| formula | symmetry | functional | absorption of a small sphere in water (400 to 700 nm) [μm²/μm³] |
|---|---|---|---|
| Ba2In4Ga3N | P-4m2 | ML-r2SCAN | 13.1 |
| AuSb2O | #166 | ML-r2SCAN+rVV10 | 13.0 |
| Zr4BaBi | #124 | ML-r2SCAN | 16.0 |
| Nb12V3Ni3Mo5N23 | #194 | ML-r2SCAN | 12.0 |
| MgYCuIn | #216 | ML-r2SCAN | 13.8 |
| ScSi2 | Fddd | ML-r2SCAN | 12.3 |
| Zn4GaAl4 | #139 | ML-r2SCAN | 3.72 |
| Lu4Ir2Si | #122 | ML-r2SCAN | 14.9 |
| Mn5Si | #65 | ML-r2SCAN | 12.9 |
| NbAlMo2Ir2W2 | #191 | ML-r2SCAN | 8.29 |
| Ta4ZnC2 | #63 | ML-r2SCAN | 13.5 |
| ZrIrPdNi | #119 | ML-r2SCAN | 9.3 |